Neural-network predictions for possibly hypothetical materials:

Compound & Symmetry & Case & Method & Remark & Result \\
\hline
BaDy2Cd3Cu2O9 & P4/mmm & - & ML-r²SCAN+U & - & mh* 0.58 m_e \\
Rh9Ge2Si2Te4 & Cm & - & ML-OFR2 & - & predicted VBM–CBM gap 0.00 eV \\
rhombohedral AsAtO2 & R-3m & - & ML-r2SCAN & - & predicted VBM–CBM gap 0.00 eV \\
C2/c Y2GeO5(10-1) on P63/mmc MoSe2(0001) & - & - & ML-r²SCAN+rVV10 with HSE06 band edges & - & band offset VBM(Y2GeO5) − VBM(MoSe2) -2.58 eV \\
monoclinic Lu2SiB2O8 & P21/c & - & ML-r2SCAN & - & bulk modulus 172 GPa \\
orthorhombic CaB4O7 & Ama2 & (100) face & ML-r²SCAN+U & - & IP 6.13 eV \\
monoclinic Bi12MnSe20 & C2 & - & ML-r²SCAN+U & - & modulus of rigidity (G) 13.3 GPa \\
monoclinic Sr3P2 & C2/m & for T = 300 K & ML-r2SCAN & - & κL (isotopically pure) 1.45 W/m-K \\
MgIn on GaN(10-10) & - & - & ML-r²SCAN with HSE06 band edges & this method failed a lab check & Ec − EF at the interface 1.06 eV \\
monoclinic Ca2Hf3O8 & C2/m & - & ML-r²SCAN0 & - & ε∞ 3.26 \\
film of C15 YRh2(111) on cubic BP(111)B & - & - & ML-r²SCAN+rVV10 with HSE06 band edges & this method failed a lab check & Ec − EF at the interface 1.08 eV \\
GaN with an a-Er2Si2O7 overlayer & - & - & ML-r²SCAN with hybrid band edges & a learned potential made the glass; this method failed a lab check; 4f levels left out & conduction-edge offset (barrier for electrons) 2.80 eV \\
Ta(110) bonded to Hf-terminated SrHfO3(101) & - & - & ML-r²SCAN+rVV10 & this method failed a lab check & interfacial cleavage energy 1.98 J/m2 \\
monoclinic Sr2AmNbO6 & P21/c & - & ML-PBEsol+U & - & ε∞ 5.39 \\
K5ZrCuI5Br2 & P-1 & - & ML-r²SCAN+rVV10 & - & electron effective mass 4.0 m_e \\
Mg(0001)/1L MoSe2 & - & - & ML-r²SCAN+rVV10 with HSE06 band edges & this method failed a lab check & Ec − EF at the interface 0.54 eV \\
orthorhombic Sr3AlAs3 & Cmce & C_As & ML-HSE06 & further charges may be stable & acceptor level (0/-) above Ev 0.45 eV \\
cubic RhPtAs & F-43m & (111) face & ML-RPBE & - & RPBE ΔE_ads(*H) -0.11 eV \\
W(110) on LiTaO3(11−20) (lithium niobate structure) & - & - & ML-r²SCAN+rVV10 & this method failed a lab check & interfacial cleavage energy 2.21 J/m2 \\
monoclinic ScTa2C2 & C2/c & - & ML-r2SCAN & - & bulk resistivity at room temperature 34.0 μΩ-cm \\
rhombohedral BaGdSi2Ag2Ru2 & R3 & - & ML-r2SCAN & - & modulus of rigidity (G) 31.5 GPa \\
FeCu2Al3 & P4/mmm & neutral Fe vacancy, Fe-rich & ML-r2SCAN & - & energy of formation 0.78 eV \\
amorphous Fe95B5 oxynitride with 17% N & - & - & ML-r²SCAN+rVV10 & a learned potential made the glass & Young's modulus (Y) 103 GPa \\
glassy Ga48As30Se15Si7 & - & - & ML-HSE06 & a learned potential made the glass & predicted bandgap without tail states 2.00 eV \\